Estimates from a network trained on simulations for real and hypothetical materials (not simulated directly):

1. La(0001) (P63/mmc) contact to CaH2(100) (Pnma): ML-r2SCAN+rVV10 with HSE06 band edges (remark: this method failed a lab check) p-type barrier height 3.12 eV
2. Ta4Fe3Ru (space group P4/mmm): ML-r2SCAN meta-GGA reflectance at the dip 51.2 %
3. NaSrP (space group Pnma): ML-r2SCAN+rVV10 hole effective mass along the c axis 1.00 m_0
4. C16H18Cu3N2O18V4 (space group P-1): ML-r2SCAN+rVV10 shifted to the HSE06 gap optical absorption edge at 10 μm⁻¹ (direct transitions only) 3.87 eV